Calculated results with some random noise added

[approximate HSE06] baddeleyite-type HfO2, N_O–C_O center (remark: C_O–N_O(+7) may not be converged; the host may rearrange around C_O(+6); C_O(+6) may not be converged; a level of C_O–N_O may be missing): pairing energy (energy cost of separating the pair) for (C_O–N_O) (q = +7) formed from C_O (q = +6) + N_O (q = +1) = 0.08 eV